trigonal Rb2LiAlBr6 (rubidium lithium aluminum bromide) (P-3m1, trigonal)
functional: ML-r2SCAN
r2SCAN gap without the coupling: 3.77 eV

monoclinic YCoHfN3 (yttrium cobalt hafnium nitride) (Cm, monoclinic)
functional: ML-r2SCAN
r2SCAN gap without the coupling: 0.40 eV